Estimated by a model fitted to DFT

- HfZrO4 (Pc), La_Hf-V_Hf pair, an ordered alloy: ML-estimated HSE06 charge-neutral pair binding energy 1.22 eV
- 4H-SiC, Mg-on-Si substitution as a nearest neighbour of the N interstitial: surrogate HSE06 neutral-state association energy 2.4 eV
- rutile TiO2, Hf on Ti's site next to N on O's site: ML-HSE06 binding energy (positive if they attract) (between neutral defects) -0.16 eV
- cuprite Cu2O, 1NN complex of an extra Be atom between lattice sites with N occupying one O site: surrogate HSE06 binding energy (positive if they attract) (between neutral defects) 1.87 eV